Estimated by a model fitted to DFT

wurtzite BeO, migration of the Zr interstitial, +4 charge state
functional: ML-estimated DFT (r2SCAN)
migration barrier: 2.67 eV

bixbyite Y2O3, diffusion of the Te_{O}-V_{O} complex, neutral
functional: ML-predicted DFT (r2SCAN)
migration barrier: 3.13 eV

TiO2 (I41/amd), Ta migration by the interstitial mechanism, anatase, charge +2
functional: ML-hybrid DFT (HSE06)
migration barrier: 1.83 eV

baddeleyite-type HfO2, O-Ba pair (O_{i}–Ba_{Hf})
functional: estimated hybrid DFT (HSE06)
association energy (energy released on pairing) for neutral pair from neutral constituents: 1.6 eV

2H-MoS2, Mn-Cl pair (MnMo–ClS)
functional: surrogate hybrid DFT (HSE06)
association energy (energy released on pairing) for Cl_{S}^• + Mn_{Mo}′ -> (Cl_{S}–Mn_{Mo})^×: 0.88 eV

monoclinic ZrO2, S-N pair (SO–NO)
functional: surrogate hybrid DFT (HSE06)
association energy (energy released on pairing) for neutral pair from neutral constituents: 0.55 eV

ZnSe, migration of the Ge interstitial, neutral
functional: ML-estimated DFT (r2SCAN)
migration barrier: 0.59 eV

ordered Hf0.5Zr0.5O2 (Pc), S-Al pair (SO–AlZr), ordered arrangement of the alloy atoms
functional: surrogate hybrid DFT (HSE06)
association energy (energy released on pairing) for EF at the CBM: 0.91 eV

InGaZnO4 (P2/m), W-Ag pair (WIn–AgGa), ordered arrangement of the alloy atoms
functional: estimated hybrid DFT (HSE06)
association energy (energy released on pairing) for Ag_{Ga}′ + W_{In}^••• -> (Ag_{Ga}–W_{In})^••: 1.18 eV

wurtzite GaN (P63mc), P on N's site next to Te on N's site
functional: ML-predicted hybrid DFT (HSE06)
remark: shallow levels aren't counted
(+2/+1) defect level above the top of the valence band: 0.54 eV

diamond (C), Li-Bi pair (Li_{i}–Bi_{C})
functional: ML-predicted hybrid DFT (HSE06)
association energy (energy released on pairing) for Bi_{C}′ + Li_{i}^• -> (Bi_{C}–Li_{i})^×: 2.87 eV

AlN, Mn-N pair (Mn_{i}–N_{Al})
functional: estimated hybrid DFT (HSE06)
association energy (energy released on pairing) for N_{Al}′ + Mn_{i}^× -> (N_{Al}–Mn_{i})′: 4.35 eV

sinoite (Si2N2O), Zr-Sn pair (ZrSi–SnSi)
functional: ML-estimated hybrid DFT (HSE06)
association energy (energy released on pairing) for EF at the VBM: 0.11 eV

CaF2 (Fm-3m), In on Ca's site next to Mg on Ca's site
functional: ML-estimated hybrid DFT (HSE06)
association energy (energy released on pairing) for In_{Ca}′ + Mg_{Ca}^× -> (In_{Ca}–Mg_{Ca})′: 0.28 eV

bixbyite In2O3 (Ia-3), B on In's site next to Mg on In's site
functional: ML-hybrid DFT (HSE06)
association energy (energy released on pairing) for B_{In}^• + Mg_{In}^× -> (B_{In}–Mg_{In})^•: 0.55 eV

Si, vanadium in an interstitial position neighboring F in an interstitial position
functional: ML-hybrid DFT (HSE06)
remark: shallow levels aren't counted
(+1/0) defect level above the top of the valence band: 0.67 eV

A-La2O3, Sr-Nb pair (SrLa–NbLa)
functional: estimated hybrid DFT (HSE06)
association energy (energy released on pairing) for neutral pair from neutral constituents: 3.67 eV

α-quartz GeO2, Cl-Be pair (Cl_{i}–Be_{i})
functional: ML-hybrid DFT (HSE06)
association energy (energy released on pairing) for Be_{i}^× + Cl_{i}′ -> (Be_{i}–Cl_{i})′: 1.01 eV

GaAs, Zn-Fe pair (ZnGa–FeGa)
functional: estimated hybrid DFT (HSE06)
remark: shallow levels aren't counted
acceptor ionization energy (0/−1): 0.16 eV

α-Al2O3 (R-3c), Cu-Be pair (Cu_{i}–Be_{Al})
functional: ML-estimated hybrid DFT (HSE06)
association energy (energy released on pairing) for Be_{Al}′ + Cu_{i}^•• -> (Be_{Al}–Cu_{i})^•: 1.73 eV

GaP, Se-Br pair (SeP–BrP)
functional: ML-hybrid DFT (HSE06)
association energy (energy released on pairing) for Br_{P}^•• + Se_{P}^• -> (Br_{P}–Se_{P})^•••: -0.63 eV

hafnon (HfSiO4), Co-Be pair (Co_{i}–Be_{Si})
functional: surrogate hybrid DFT (HSE06)
remark: shallow levels aren't counted
(+2/+1) defect level above the top of the valence band: 0.59 eV

quartz (SiO2) (P3221), Nb-C pair (NbSi–CO)
functional: surrogate hybrid DFT (HSE06)
association energy (energy released on pairing) for C_{O}^•• + Nb_{Si}^• + h⁺ -> (C_{O}–Nb_{Si})^••••: -0.69 eV

3C-SiC, migration of the vanadium interstitial, +2 charge state
functional: ML-predicted DFT (r2SCAN)
migration barrier: 2.78 eV

wurtzite ZnO (P63mc), Nb on Zn's site next to Sn on Zn's site
functional: estimated hybrid DFT (HSE06)
remark: shallow levels aren't counted
(+4/+3) defect level above the top of the valence band: 1.12 eV

CuAu-type In0.5Ga0.5As, P-Nb pair (PAs–NbIn), ordered arrangement of the alloy atoms
functional: ML-estimated hybrid DFT (HSE06)
association energy (energy released on pairing) for Nb_{In}^× + P_{As}^× -> (Nb_{In}–P_{As})^×: 0.13 eV

diamond-cubic Ge (Fd-3m), Te on Ge's site next to a vacancy of Ge
functional: estimated hybrid DFT (HSE06)
remark: shallow levels aren't counted
acceptor ionization energy (0/−1): 0.23 eV

ZnTe (F-43m), Mn migration by the interstitial mechanism, zinc-blende, charge 0
functional: estimated hybrid DFT (HSE06)
migration barrier: 0.47 eV

zinc-blende InP (F-43m), Sn on In's site next to W on In's site
functional: ML-predicted hybrid DFT (HSE06)
remark: shallow levels aren't counted
(+4/+3) defect level above the top of the valence band: 0.04 eV

tetragonal SnO, diffusion of the C_{O}-V_{O} complex, neutral
functional: ML-DFT (r2SCAN)
migration barrier: 1.48 eV

AlAs, Ga-Be pair (GaAl–BeAl)
functional: surrogate hybrid DFT (HSE06)
association energy (energy released on pairing) for Be_{Al}′ + Ga_{Al}^× -> (Be_{Al}–Ga_{Al})′: 0.01 eV

rhombohedral LaAlO3 (R-3c), Sc-Hf pair (ScAl–HfAl)
functional: surrogate hybrid DFT (HSE06)
association energy (energy released on pairing) for neutral pair from neutral constituents: 0.07 eV